* Ti3Cu2Si3 (titanium copper silicide) (Cmcm): ML-DFT (r2SCAN) mean interband ε″ (800–2500 nm) 32.2
* intermetallic Y7MgAl36Ni12 (P3m1): ML-DFT (r2SCAN) mean interband ε″ (800–2500 nm) 35.5
* intermetallic Ca2IrGa2 (C2/m): ML-DFT (r2SCAN) mean interband ε″ (800–2500 nm) 30.2
* intermetallic CaPdFeIn (R3m): ML-DFT (r2SCAN) mean interband ε″ (800–2500 nm) 30.5